Crystal & Functional & Interfacial energy per unit area (γ$_{int}$) [J/m2] \\
\hline
La$_{3}$In/Si (001) contact & ML-r²SCAN & -0.83 \\
Ni$_{2}$Ge/4H-SiC (000$\bar{1}$) contact & ML-r²SCAN & 1.42 \\